Surrogate-model predictions

At the surrogate r2SCAN level, the -1 state of Sc_Si–V_Si pair in 4H-SiC shows a hopping barrier for long-range diffusion of 4.34 eV. According to surrogate HSE06, the Ca_Y-Fe_Y complex in bixbyite Y2O3 has a binding energy when E_F lies at the conduction band's bottom of -0.43 eV. According to ML-predicted HSE06, the Cd_Ga–V_Ga complex carrying total charge -4 in GaAs (zinc-blende) has a migration enthalpy of 2.07 eV. According to surrogate HSE06, the F_O-Na_In pair in bixbyite In2O3 (space group Ia-3) (remark: shallow levels aren't counted) has a (+2/+1) level measured from the valence band maximum of 0 eV. According to surrogate r2SCAN, Zr atom at an interstitial site [0] in YF3 (space group Pnma) (orthorhombic) has a migration barrier of 1.16 eV. At the ML-HSE06 level, a nearest-neighbor pair of a lithium atom at an interstitial site and substitutional selenium on the sulfur sublattice in zinc-blende ZnS shows a binding energy (positive if they attract) (between neutral defects) of 0.12 eV. According to surrogate HSE06, a complex of an iron atom occupying a gallium site and tantalum in place of one gallium atom in wurtzite GaN has a charge-conserving binding energy for Fe_Ga(-1) + Ta_Ga(+1) → Fe_Ga–Ta_Ga(0) of 0.92 eV. According to estimated HSE06, the Te_O-Na_i pair in HfO2 (space group Pca21) has a binding energy of the neutral pair of 0.44 eV. According to ML-estimated HSE06, one Li atom in an interstitial position directly beside the Se-on-Si substitution in zinc-blende SiGe (an ordered alloy) (remark: shallow levels aren't counted) has a transition level above valence band (0/-1) of 1.05 eV. According to estimated HSE06, Ge migration by the vacancy mechanism in ZnO (space group P63mc) (wurtzite, on Zn's site, paired with a vacancy of Zn, charge -2) has a migration enthalpy of 1.41 eV. At the ML-estimated HSE06 level, a complex of sodium on the gallium site and a sodium atom at an interstitial site in β-Ga2O3 shows an energy gain upon Na_Ga(-2) + Na_i(+1) → Na_Ga–Na_i(-1) of 1.33 eV. At the ML-estimated HSE06 level, a vacancy left by a missing Zr atom adjacent to one Be atom in place of a host Hf atom in Hf0.5Zr0.5O2 in hafnia's polar orthorhombic form, with Hf and Zr in alternate (001) planes (remark: shallow levels aren't counted) shows a position of the -1/-2 level above the VBM of 1.65 eV.